At the ML-r²SCAN+rVV10 level, La2PdTe3 (Pnma) shows an electron mass (along c) of 0.89 m_e.
At the ML-r2SCAN level, triclinic BaLaScTiO6 (P1) shows an electron mass (along c) of 1.35 m_e.
At the ML-r²SCAN+rVV10 level, rhombohedral Cs2K2CdBi2 (R-3m) shows an electron mass (along c) of 0.183 m_e.
At the ML-r²SCAN+U+rVV10 level, orthorhombic nickel aluminate (Pnma) shows an electron mass (along c) of 10.8 m_e.
According to ML-r²SCAN+rVV10, orthorhombic Rb3NbS2O2 (Fmm2) has an electron mass (along c) of 1.84 m_e.
According to ML-r2SCAN, tetragonal BaLu2Nb2N6 (I4/mmm) has an electron mass (along c) of 3.9 m_e.
According to ML-r²SCAN+rVV10, KNdTe7As6S6 (P3) has an electron mass (along c) of 1.06 m_e.
According to ML-r2SCAN, LiCd4P3 (C2/m) has an electron mass (along c) of 0.136 m_e.
According to ML-r2SCAN, Mg3TcH7 (P63/mmc) has an electron mass (along c) of 1.05 m_e.
At the ML-r²SCAN+rVV10 level, tetragonal Rb5Se3 (I4/m) shows an electron mass (along c) of 0.44 m_e.
According to ML-r²SCAN+U, tetragonal Sb3Be(NO4)4 (P-42m) has an electron mass (along c) of 8.8 m_e.
At the ML-r2SCAN level, monoclinic yttrium tantalate (C2/c) shows an electron mass (along c) of 1.74 m_e.
At the ML-r²SCAN+U level, tetragonal SeHfSnO6 (P4_2nm) shows an electron mass (along c) of 2.12 m_e.
At the ML-r2SCAN level, SrCr2O7 (P21) shows an electron mass (along c) of 11.8 m_e.
According to ML-r2SCAN, orthorhombic NaVN2 (Pna2_1) has an electron mass (along c) of 1.31 m_e.
According to ML-r2SCAN, orthorhombic RbBeP (Pnma) has an electron mass (along c) of 1.44 m_e.
According to ML-r²SCAN+U, monoclinic Ac4Mn2Zn2W3O20 (Pc) has an electron mass (along c) of 6.1 m_e.
According to ML-r2SCAN, hexagonal ordered Na0.5K0.5ScS2 (P-6m2) has an electron mass (along c) of 1.48 m_e.
According to ML-r2SCAN, Cs2Mo4O13 (P63) has an electron mass (along c) of 5.8 m_e.
At the ML-r²SCAN+rVV10 level, K4Ca2CdBi2Sb (C2/c) shows an electron mass (along c) of 0.279 m_e.
At the ML-r2SCAN level, CsKTlAgHg2F12 (P1) shows an electron mass (along c) of 7.6 m_e.
At the ML-r²SCAN+rVV10 level, monoclinic RbMnCdS2 (Pm) shows an electron mass (along c) of 0.60 m_e.
According to ML-r2SCAN, rhombohedral Mg4V2SiN8 (R3) has an electron mass (along c) of 2.72 m_e.
At the ML-r²SCAN+rVV10 level, Rb2K2HgSb2 (R-3m) shows an electron mass (along c) of 0.216 m_e.